Within an ML model of a dielectric-dependent hybrid with spin–orbit coupling, SrSnO3/KTaO3 on NdScO3(001) (remark: this method failed a lab check) is found to have a conduction-band offset (second layer minus the first layer) of -0.23 eV.
the LaAl0.25Y0.75O3–BaSn0.5Ge0.5O3 heterointerface on a (001) BaSnO3 substrate was studied in an ML model of a dielectric-dependent hybrid with spin–orbit coupling (remark: this method failed a lab check), where its conduction-band offset (second layer minus the first layer) equals -4.04 eV.
β-Al0.75In0.25GaO3/β-Al0.5In0.25Ga1.25O3 on β-Al0.75In0.25GaO3(010) was studied in an ML model of a dielectric-dependent hybrid with spin–orbit coupling (remark: this method failed a lab check), where its conduction-band offset (second layer minus the first layer) equals -0.29 eV.
Within an ML model of a dielectric-dependent hybrid with spin–orbit coupling, the LaScO3–Ba0.5Ca0.5Zr0.25Hf0.75O3 heterointerface on a (001) BiGa0.75In0.25O3 substrate (remark: this method failed a lab check) is found to have a conduction-band offset (second layer minus the first layer) of -0.93 eV.
the CaZr0.25Sn0.75O3–CaSnO3 heterointerface on a (001) Ba0.5Sr0.5TiO3 substrate was studied in an ML model of a dielectric-dependent hybrid with spin–orbit coupling (remark: this method failed a lab check), where its conduction-band offset (second layer minus the first layer) equals -0.85 eV.
the KTa0.25Nb0.75O3–SrGeO3 heterointerface on a (001) LaAl0.75Lu0.25O3 substrate was studied in an ML model of a dielectric-dependent hybrid with spin–orbit coupling (remark: this method failed a lab check), where its conduction-band offset (second layer minus the first layer) equals -0.59 eV.
the PbZr0.5Hf0.5O3–K0.5Na0.5SbO3 heterointerface on a (001) YInO3 substrate was studied in an ML model of a dielectric-dependent hybrid with spin–orbit coupling (remark: this method failed a lab check), where its conduction-band offset (second layer minus the first layer) equals -2.52 eV.
β-AlGaO3/β-In0.25Ga1.75O3 on β-Al0.25In0.25Ga1.5O3(010) was studied in an ML model of a dielectric-dependent hybrid with spin–orbit coupling (remark: this method failed a lab check), where its conduction-band offset (second layer minus the first layer) equals -1.25 eV.
the β-Al0.25In0.25Ga1.5O3–β-(Al0.75Ga0.25)2O3 heterointerface on a (−201) β-Ga2O3 substrate was studied in an ML model of a dielectric-dependent hybrid with spin–orbit coupling (remark: this method failed a lab check), where its conduction-band offset (second layer minus the first layer) equals 1.08 eV.
PbHf0.75Ge0.25O3/CaHfO3 on PrScO3(001) was studied in an ML model of a dielectric-dependent hybrid with spin–orbit coupling (remark: this method failed a lab check), where its conduction-band offset (second layer minus the first layer) equals 2.31 eV.
the β-Al0.25In0.25Ga1.5O3–β-AlIn0.25Ga0.75O3 heterointerface on a (−201) β-Al1.25In0.25Ga0.5O3 substrate was studied in an ML model of a dielectric-dependent hybrid with spin–orbit coupling (remark: this method failed a lab check), where its conduction-band offset (second layer minus the first layer) equals 0.53 eV.
the SrZrO3–KNbO3 heterointerface on a (001) SrTiO3 substrate was studied in an ML model of a dielectric-dependent hybrid with spin–orbit coupling (remark: this method failed a lab check), where its conduction-band offset (second layer minus the first layer) equals -2.63 eV.